Estimates for ideal, clean interfaces

compound, theory, remark, ideal work of separation (W_sep) [J/m²]
CaCrO4(101) covered by HfGe2(010), ML-predicted r2SCAN+rVV10, this method failed a lab check: work of separation, 2.05